Properties predicted by machine learning for known or invented materials (not calculations)

Within ML-DFT-r2SCAN, crystalline MoCoN2/a-ZrO2 (remark: a learned potential made the glass; this method failed a lab check) is found to have an eWF of 4.1 eV.
MnPt3 on amorphous HfSiO4 was studied in ML-DFT-r2SCAN (remark: a learned potential made the glass; this method failed a lab check), where its eWF equals 5.2 eV.
Within ML-DFT-r2SCAN, crystalline Hf3Al on amorphous ZrO2 (remark: a learned potential made the glass; this method failed a lab check) is found to have an eWF of 3.6 eV.
Within ML-DFT-r2SCAN, PbTa/a-SiO2 (remark: a learned potential made the glass; this method failed a lab check) is found to have an eWF of 4.1 eV.
Within ML-DFT-r2SCAN, crystalline V3NbC4/a-HfSiO4, interfacial oxygen 4.5 nm⁻² (remark: a learned potential made the glass; this method failed a lab check) is found to have an eWF of 4.3 eV.
Within ML-DFT-r2SCAN, crystalline Zr3WC4/a-HfO2 (remark: a learned potential made the glass; this method failed a lab check) is found to have an eWF of 4.0 eV.
Within ML-DFT-r2SCAN, BaIr on amorphous ZrO2 (remark: a learned potential made the glass; this method failed a lab check) is found to have an eWF of 3.6 eV.
crystalline Sn3Al/a-Al2O3, interfacial oxygen 2 nm⁻² was studied in ML-DFT-r2SCAN (remark: a learned potential made the glass; this method failed a lab check), where its eWF equals 4.2 eV.
Within ML-DFT-r2SCAN, Ta3Si on amorphous ZrO2 (remark: a learned potential made the glass; this method failed a lab check) is found to have an eWF of 4.0 eV.
Al3Zr/a-HfO2 was studied in ML-DFT-r2SCAN (remark: a learned potential made the glass; this method failed a lab check), where its eWF equals 3.5 eV.
crystalline Mo3NbN4/a-HfO2 was studied in ML-DFT-r2SCAN (remark: a learned potential made the glass; this method failed a lab check), where its eWF equals 3.9 eV.
Within ML-DFT-r2SCAN, Pd3Be/a-ZrO2 (remark: a learned potential made the glass; this method failed a lab check) is found to have an eWF of 4.6 eV.